{"formula": "SrZr3GaGeSb4", "sg": "Pm, No. 6", "xc": "ML-r²SCAN", "unscreened plasma energy of free electrons [eV]": 2.75}
{"formula": "H25C28N3Cl2O4", "sg": "Cm, No. 8", "xc": "ML-r2SCAN + SOC", "conduction spin splitting coefficient α [eV Å]": 0.0531}